Estimates for ideal, clean interfaces

crystal; functional; remark; work of separation [J/m²]
Li2O(110) (antifluorite type) covered by Ru(0001); ML-r2SCAN+rVV10; this method failed a lab check: a work of adhesion's change between two substrates; 1.4
Ta3AlC2(0001) [P6_3/mmc]/CuInS2(101) [I-42d]; ML-r2SCAN+rVV10; this method failed a lab check: work of separation; 2.72